Output of a DFT surrogate (not simulated directly).

GdScNb₃V₃O₁₈ (Pna2₁), at 300 K / ML-r²SCAN / median phonon mean free path for heat conduction 5.8 nm
Dy₂OSeF₂ (P6₃/m), at 300 K / ML-r²SCAN / median phonon mean free path for heat conduction 28.4 nm
Sc₂SO₆ (P321), at 300 K / ML-r²SCAN / median phonon mean free path for heat conduction 23.1 nm
Sr₃LaScN₄ (P4mm), at 300 K / ML-r²SCAN / median phonon mean free path for heat conduction 11.2 nm
MgTi₈O₁₆ (P1), at 300 K / ML-r²SCAN+U / median phonon mean free path for heat conduction 41 nm
NaTbO2 (P21/c), at 300 K / ML-r²SCAN / median phonon mean free path for heat conduction 38 nm
BeRu2O6 (P321), at 300 K / ML-r²SCAN / median phonon mean free path for heat conduction 135 nm
Ce2(CN2)N2 (P-3m1), at 300 K / ML-r²SCAN / median phonon mean free path for heat conduction 24.7 nm